Estimates, from a fitted model

ML-estimated bandgap [eV]:
NaFeTe2O8: 2.4
Cs$_{5}$SnAs$_{3}$: 0.8
Gd$_{1.85}$Ce$_{0.15}$S$_{3}$: 2.1
Cs$_{2}$SnGeCl$_{2.4}$Br$_{3.6}$: 2.3
RbAsS2: 2.4
Li$_{3}$B$_{5}$SO$_{8}$: 6.1
Pr$_{4}$Ge$_{3}$Se$_{6}$O$_{6}$: 2.4
Cs$_{2}$Si$_{3}$(SbS$_{5}$)$_{2}$: 2.7
W0.1Mo0.9O3: 2.8
Al$_{0.99}$In$_{0.01}$As: 2.2
La$_{0.8}$Sr$_{0.2}$MnAsO: 0.9
RbY(WO$_{3}$)$_{2}$: 0.8
Zn$_{0.75}$Cd$_{0.25}$In$_{2}$S$_{4}$: 2.6
MgGe$_{0.6}$Si$_{0.4}$N$_{2}$ (Pna2$_{1}$): 4.6
SrGdAgSe3: 2.1
Sr3Nd2P4S16: 3.2
Bi$_{0.55}$Br$_{0.4}$Ag$_{0.35}$I$_{1.6}$: 1.8
IPS: 2.3
NiS$_{0.92}$Se$_{0.08}$: 0.33
CuZnGaSe$_{2.85}$Te$_{0.15}$: 1.7
Ga$_{1.71}$Ag$_{0.29}$Se$_{2.85}$: 1.9
Sr$_{0.08}$Ca$_{1.92}$CdTeO$_{6}$: 3.9
AgAlO$_{0.03}$S$_{1.97}$: 3.2
CdSnCu$_{2}$S$_{2}$O$_{2}$: 1.4
Ni$_{0.4}$Mg$_{0.6}$Br$_{2}$: 3.3
Tm2Ti2S0.6Se6.4: 0.29
Rb$_{3}$Tl$_{2}$Hg$_{5}$S$_{10}$: 2.1
HfS$_{2}$Cl$_{12}$: 3.4
Cs$_{2}$Cd$_{3}$Se$_{4}$: 2.7
AgZnInTe$_{3}$: 1.3
ClSmTe: 1.5
Ga$_{1.99}$Cu$_{0.02}$Se$_{2.98}$: 2.1